Estimated by a model fitted to DFT

formula	theory	remark	ideal work of separation [J/m²]
V(100)/NiSi₃P₄(100)	ML-r2SCAN+rVV10	this method failed a lab check: work of separation	3.97
I4/m Ta4N5(100) on P63mc CdS(10-10)	ML-r2SCAN+rVV10	this method failed a lab check: work of separation	1.72
Sn(100)/ThIr₅(112̄1)	ML-r2SCAN+rVV10	-	3.12
Ru₅Si₃(010)/ZrGe(001)	ML-r2SCAN+rVV10	-	3.32
NbP(001)/CoPt(001)	ML-r2SCAN+rVV10	-	4.23
C2/m Ni3Sn4(100) on P63mc MoN(10-10)	ML-r2SCAN+rVV10	-	2.39
SrAl₄O₇(100)/La₄Ti₃O₁₂(011̄2)	ML-r2SCAN+rVV10	-	1.51
RuSi(100)/SrCaSi(100)	ML-r2SCAN+rVV10	-	1.89
AlTi₄N₃(0001)/CsGeI₃(112̄0)	ML-r2SCAN+rVV10	this method failed a lab check: work of separation	1.92
LaPd₃(100)/BiOCl(001)	ML-r2SCAN+rVV10	this method failed a lab check: work of separation	0.78
Ti-terminated 312 MAX-structured Ti₃AlC₂(0001) with an Os(0001) overlayer	ML-r2SCAN+rVV10	this method has passed no lab check, and failed one on pairs that react	5.66
Fm-3m Ag(100) on Cmce Ta3I7(001)	ML-r2SCAN+rVV10	this method failed a lab check: work of separation	0.47
P63/mmc Os(10-10) on I4/mcm Ni2B(110)	ML-r2SCAN+rVV10	-	4.92
Ge(100)/MnO₂(100)	ML-r2SCAN+rVV10	-	1.75
Rh(111) on CoSi2(111) (fluorite structure)	ML-r2SCAN+rVV10	this method has passed no lab check, and failed one on pairs that react	4.66
TbAs(100)/SrPd₂(111)	ML-r2SCAN+rVV10	-	1.47
R-3m Bi(0001) on P-3m1 CaMg2Bi2(0001)	ML-r2SCAN+rVV10	this method failed a lab check: work of separation	0.62
LuIr₂(111)/AgCl(100)	ML-r2SCAN+rVV10	this method failed a lab check: work of separation	2.41
HoTl(110)/trigonal La₂O₃(011̄1)	ML-r2SCAN+rVV10	this method failed a lab check: work of separation	1.38
Cmcm ZrSi2(001) on P21/m HfTe3(001)	ML-r2SCAN+rVV10	-	0.75
SrMg(110)/ThRh₃(111)	ML-r2SCAN+rVV10	-	2.45
Ta₃B₂(111)/Co₂MnGe(111)	ML-r2SCAN+rVV10	-	5.32
PrB₆(111)/CaMg₂As₂(0001)	ML-r2SCAN+rVV10	this method failed a lab check: work of separation	0.77
PdHg(101)/NbAs₂(101̄)	ML-r2SCAN+rVV10	-	1.48
LuPO₄(110)/AgCoO₂(0001)	ML-r2SCAN+rVV10	-	0.67
TiAl(001)/CoF₂(101)	ML-r2SCAN+rVV10	this method failed a lab check: work of separation	3.29
orthorhombic BaTiO₃(100)/MnO₂(100)	ML-r2SCAN+rVV10	-	1.31
Sr(101̄0)/Cu₃Ge(100)	ML-r2SCAN+rVV10	-	1.77
Pm-3m TiIr3(100) on I41/amd Sn(110)	ML-r2SCAN+rVV10	-	3.39
YbHg(111)/TaS₂(0001)	ML-r2SCAN+rVV10	-	2.06
ScPdSb(100)/AgLaOS(001)	ML-r2SCAN+rVV10	-	1.59
LaZn₅(0001)/AgCl(100)	ML-r2SCAN+rVV10	this method failed a lab check: work of separation	1.38